Machine-learning estimates, not calculations

According to estimated HSE06, the Sr-Co pair (Sr_{Hf}–Co_{i}) in monoclinic HfO2 (P2_1/c) has an Eb for Sr_{Hf}′′ + Co_{i}^× → (Sr_{Hf}-Co_{i})′′ (> 0 is attractive) of 0.41 eV.
At the estimated HSE06 level, the Sc-N pair (Sc_{Si}–N_{i}) in 4H-SiC shows an Eb for Sc_{Si}′ + N_{i}^• → (Sc_{Si}-N_{i})^× (> 0 is attractive) of 1.2 eV.
At the ML-HSE06 level, Sc on Al's site next to Zr on Al's site in wurtzite AlN (P63mc) shows an Eb for Sc_{Al}^× + Zr_{Al}′ → (Sc_{Al}-Zr_{Al})′ (> 0 is attractive) of 0.58 eV.
According to ML-estimated HSE06, C on Ga's site next to interstitial Ga in wurtzite GaN (P63mc) has an Eb for EF at the VBM (> 0 is attractive) of 1 eV.